Task: estimate the ML-r²SCAN result for La5EuSc2Tl2Zn in P-62m.
Answer: Young's modulus of elasticity 52 GPa

Task: estimate the ML-r²SCAN result for FeNiB₃Pd₂Ru₂ in P4/mmm.
Answer: C13 171 GPa

Task: estimate the ML-r²SCAN with spin–orbit coupling result for UBaKN₃ in P2₁/m.
Answer: spin-splitting strength α in the conduction band 0.0000 eV Å

Task: estimate the ML-r²SCAN+U and HSE06 result for HfVSi2O7 in C2.
Answer: centre of the most intense infrared absorption band 925 1/cm

Task: estimate the ML-r²SCAN shifted to the HSE06 gap result for AgY₄Na₃Se₄S₄ in Cm.
Answer: energy at which direct absorption first reaches 1 per micrometre 3.14 eV

Q: What does ML-r²SCAN give for LaCr₅ in P4/mmm?
A: The interband ε2 at 3 eV is 19.0.

Task: estimate the ML-r²SCAN+rVV10 result for Sn₉PbO₂₀ in Cmmm.
Answer: energy distance from the lowest conduction band to the next 2.79 eV

Q: What does ML-r²SCAN give for Al₁₄V₇Zn₂₈SiNi₅ in P-6m2?
A: The CIELAB lightness is 80.6.

Q: What does ML-r²SCAN give for HgIn2O4 in Fd-3m?
A: The predicted volume deformation potential of the minimum direct band gap is -3.11 eV.

Q: What does ML-r²SCAN+rVV10 give for NaVP2Se6 in P1?
A: The vibrational Helmholtz free energy at 200 K is 8.3 meV per atom.

Task: estimate the ML-r²SCAN+U and HSE06 result for Sc₂MnBaO₆ in P2₁/c.
Answer: birefringence 0.113

Task: estimate the ML-r²SCAN result for MoCa₃N₄ in Pmn2₁.
Answer: maximum clamped-film piezoelectric constant e31,f 1.83 C/m²